| formula | symmetry | system | theory | remark | result |
|---|---|---|---|---|---|
| Ir2NpSc12Se13 | #8 | - | ML-DFT-r2SCAN | - | plasma energy in r2SCAN 1.30 eV |
| amorphous Ge0.9La0.1O1.95 on 4H-SiC | - | - | ML-r²SCAN with hybrid band edges | a learned potential made the glass; this method failed a lab check | electron barrier 0.09 eV |
| BaCaPt2O6 | Cm | - | ML-r²SCANh | - | electronic permittivity 4.90 |
| sodium dititanate (Na2Ti2O5) | #52 | (011) surface plane | ML-DFT-r2SCAN | - | ionization potential 5.58 eV |